# Surrogate-model predictions

| compound | functional | remark | work of separation [J/m²] |
|---|---|---|---|
| bcc V(110)/orthorhombic AgCuS(001) stack | ML-r2SCAN+rVV10 | this method failed a lab check | 3.52 |
| I4/mmm Ba2HfS4(001) on Imma Zn2SnO4(001) [spinel (100)] | ML-r2SCAN+rVV10 | this method failed a lab check | 1.20 |
| SiO₂(110) [I4̄2d]/kesterite Cu₂ZnGeTe₄(001) stack | ML-r2SCAN+rVV10 | this method failed a lab check | 1.13 |
| cubic KMgF₃(110)/cubic TiIr₃(110) stack | ML-r2SCAN+rVV10 | this method failed a lab check | 1.33 |
| hexagonal TaSi₂(0001)/cubic Y₃Al₅O₁₂(100) stack | ML-r2SCAN+rVV10 | this method failed a lab check | 1.50 |
| P213 CoSi(100) on P-3m1 La2O3(0001) | ML-r2SCAN+rVV10 | this method failed a lab check | 1.39 |
| cubic CsBr(110)/hexagonal MoS₂(0001) stack | ML-r2SCAN+rVV10 | this method failed a lab check | 0.24 |
| Fm-3m CoO(100) on I-43d Bi4Ge3O12(100) | ML-r2SCAN+rVV10 | this method failed a lab check | 0.83 |
| antiperovskite Na₃OCl(100)/zircon-type CaCrO₄(101) stack | ML-r2SCAN+rVV10 | this method failed a lab check | 1.15 |
| rhombohedral PdCoO₂(0001)/orthorhombic Ba₂ZnAs₂(010) stack | ML-r2SCAN+rVV10 | this method failed a lab check | 2.38 |
| cubic CdSe(110)/hexagonal CdS(101̄0) stack | ML-r2SCAN+rVV10 | this method failed a lab check | 0.54 |
| Pm-3m TmAu(100) on Fd-3m Ge(111) | ML-r2SCAN+rVV10 | this method failed a lab check | 2.80 |
| bcc W(110)/monoclinic ZrO₂(110) stack | ML-r2SCAN+rVV10 | this method failed a lab check | 1.89 |
| rhombohedral AgInO₂(011̄2)/tetragonal NbP(101) stack | ML-r2SCAN+rVV10 | this method failed a lab check | 2.13 |
| hexagonal Ta₅N₆(101̄0)/tetragonal Zr₃GeO₈(001) stack | ML-r2SCAN+rVV10 | this method failed a lab check | 3.10 |
| cubic NaCl(100)/cubic LuNiSb(110) stack | ML-r2SCAN+rVV10 | this method failed a lab check | 0.53 |
| rhombohedral Bi₂Se₃(0001)/monoclinic Ga₄GeO₈(201̄) stack | ML-r2SCAN+rVV10 | this method failed a lab check | 0.20 |
| tetragonal Nb₅Si₃(110)/orthorhombic FeAl₃Si₂(100) stack | ML-r2SCAN+rVV10 | this method failed a lab check | 3.78 |
| tetragonal Si₃Ge(112) [diamond structure (110)]/rhombohedral CaCN₂(011̄2) stack | ML-r2SCAN+rVV10 | this method failed a lab check | 1.08 |
| orthorhombic Ca₃SiO(001)/tetragonal InGaSb₂(100) [zincblende (110)] stack, coincidence cell 2 | ML-r2SCAN+rVV10 | this method failed a lab check | 1.25 |
| bcc Ra(100)/tetragonal AlInAs₂(112) [zincblende (110)] stack, coincidence cell 2 | ML-r2SCAN+rVV10 | this method failed a lab check | 1.18 |
| P21/m Nb2Se3(10-1) on I-42m Cu2CdGeTe4(001) | ML-r2SCAN+rVV10 | this method failed a lab check | 0.37 |
| rhombohedral Sb(0001)/hexagonal WS₂(0001) stack | ML-r2SCAN+rVV10 | this method failed a lab check | 0.29 |
| C15 YNi₂(110)/cubic SrTiO₃(110) stack | ML-r2SCAN+rVV10 | this method failed a lab check | 2.20 |
| C15 YNi₂(111)/zircon-type HfSiO₄(110) stack | ML-r2SCAN+rVV10 | this method failed a lab check | 1.66 |
| tetragonal TaO₂(100)/cubic PbTiO₃(110) stack | ML-r2SCAN+rVV10 | this method failed a lab check | 2.05 |
| half-Heusler NbFeSb(110)/cubic TiC(100) stack | ML-r2SCAN+rVV10 | this method failed a lab check | 2.66 |
| orthorhombic YGe(111)/cubic BaSnO₃(100) stack | ML-r2SCAN+rVV10 | this method failed a lab check | 2.29 |
| Immm RbO(011) on F-43m CdTe(110) | ML-r2SCAN+rVV10 | this method failed a lab check | 0.25 |
| cubic InSb(110)/sulvanite-type Cu₃TaTe₄(110) stack | ML-r2SCAN+rVV10 | this method failed a lab check | 0.61 |
| tetragonal MnGa(001)/ferroelectric orthorhombic HfO₂(100) stack | ML-r2SCAN+rVV10 | this method failed a lab check | 1.84 |
| monoclinic Pd₇Se₂(001)/cubic CdS(110) stack | ML-r2SCAN+rVV10 | this method failed a lab check | 1.33 |